# Approximate values from a learned model

At the ML-r2SCAN+U and HSE06 level, NiFeBAs2O8(OH)2 (C2/c) shows a Δn of 0.059. According to ML-r2SCAN+rVV10 shifted to the HSE06 gap, tetragonal C8H18Cl2Cu2Se2 (P4122) has a refractive index n in the crystallographic c direction at λ = 589 nm of 1.82. At the ML-r2SCAN+rVV10 level, HgBr2 (C2/m) (at 300 K) shows a four-phonon share of heat-carrying phonon scattering in per cent of 21.4. At the ML-r2SCAN level, Bi2Sc2O (P4/mmm) shows a speed of longitudinal sound waves of 3.48 km s⁻¹. According to ML-r2SCAN, trigonal Ag3Al4Sn2 (P3) has an imaginary part of the dielectric constant due to interband transitions at 1.5 eV of 42.6. At the ML-r2SCAN level, RaAg2SnS4 (I-42m) shows a me* in the ab plane of 0.245 m₀. At the ML-r2SCAN+rVV10 level, monoclinic CuMo6S6 (C2/m) shows an ε1 at 633 nm of 19.4. At the ML-HSE06 level, hexagonal Li8ZrO6 (P63cm) shows a sub-gap reflectivity R of 0.069.